Q: What does ML-r2SCAN meta-GGA give for Hf5Ni6Sn5O2 in P4/mmm, tetragonal?
A: The intensity reflection coefficient at 450 nm is 47 %.